Approximate values: calculated results with some random noise added.

The approximate r2SCAN+rVV10 with HSE06 band edges result for the VBO (PtSe2 relative to PtSeTe) of a PtSeTe/PtSe2 heterobilayer (remark: this method failed a lab check: barrier for holes) is -0.9 eV.
System: a PbI2/TiNBr heterobilayer (remark: this method failed a lab check: barrier for holes); functional: approximate r2SCAN+rVV10 with HSE06 band edges; VBO (TiNBr relative to PbI2): -0.2 eV.
The approximate r2SCAN+rVV10 with HSE06 band edges number for the VBO (Bi2Se3 relative to Cu2WS4) of a Cu2WS4/Bi2Se3 heterobilayer (remark: this method failed a lab check: barrier for holes) is about 0.0 eV.
Turning to a Cu2WS4/WTe2 heterobilayer (remark: this method failed a lab check: barrier for holes), the approximate r2SCAN+rVV10 with HSE06 band edges VBO (WTe2 relative to Cu2WS4) amounts to about 1.5 eV.
With approximate r2SCAN+rVV10 with HSE06 band edges, the VBO (BiTeCl relative to SrFI) for a SrFI/BiTeCl heterobilayer (remark: this method failed a lab check: barrier for holes) is -0.2 eV.
In this work, the VBO (WSe2 relative to PtSeTe) for PtSeTe on WSe2 (remark: this method failed a lab check: barrier for holes) at the approximate r2SCAN+rVV10 with HSE06 band edges level is -0.45 eV.
Approximate r2SCAN+rVV10 with HSE06 band edges VBO (MoSe2 relative to WTeS) for WTeS on MoSe2 (remark: this method failed a lab check: barrier for holes): 0.49 eV.
Here the VBO (ZrSeS relative to WTeSe) for a WTeSe/ZrSeS heterobilayer (remark: this method failed a lab check: barrier for holes) is given by approximate r2SCAN+rVV10 with HSE06 band edges as about -0.86 eV.
Turning to a WTe2/MoSi2N4 heterobilayer (remark: this method failed a lab check: barrier for holes), the approximate r2SCAN+rVV10 with HSE06 band edges VBO (MoSi2N4 relative to WTe2) amounts to -1.2 eV.
